Machine-learning estimates.

Crystal  Symmetry  Theory  Result
CaTi(AsO4)2  Pca2_1, #29  ML-r2SCAN  ε_elec from r2SCAN 3.67
LuGa7N8 (lutetium gallium nitride)  Cm, #8  ML-HSE06  electronic contribution to the dielectric constant 5.33
In2SnTe (indium tin telluride)  I-42d, #122  ML-r2SCAN  ε_elec from r2SCAN 16.1
C11H16O5  P-1, #2  ML-HSE06  electronic contribution to the dielectric constant 2.47
Na12Ag4MoW3Se16S4  P2_1/c, #14  ML-r2SCAN  ε_elec from r2SCAN 5.02
K4Rb2V2TeSe9  Pnma, #62  ML-r2SCAN  ε_elec from r2SCAN 4.97
Ba4Cu2O7 (barium copper oxide)  Cmmm, #65  ML-r2SCAN  ε_elec from r2SCAN 6.12
Na3Cr2InTe3Se3  P2_1, #4  ML-r2SCAN  electronic contribution to the dielectric constant 7.81
Cd3MnCl8 (cadmium manganese chloride)  R-3m, #166  ML-r2SCAN+U+rVV10 and HSE06  electronic contribution to the dielectric constant 3.23
Li2Ga3Si4Sb3Pb3O24  P321  ML-HSE06  electronic contribution to the dielectric constant 3.50
MgSiSbP  I2_12_12_1, #24  ML-r2SCAN  ε_elec from r2SCAN 9.5
In2AlAs3  C2  ML-HSEsol  electronic contribution to the dielectric constant 10.1
beta-SrUO4  -  ML-r2SCAN  electronic contribution to the dielectric constant 4.35
PrTaO4 (praseodymium tantalum oxide)  C2/c, #15  ML-r2SCAN  electronic contribution to the dielectric constant 4.31
Pr7CrNb8O32  C2  ML-HSE06  electronic contribution to the dielectric constant 4.36
SrMg3GeN4  Cm, #8  ML-HSE06  electronic contribution to the dielectric constant 4.93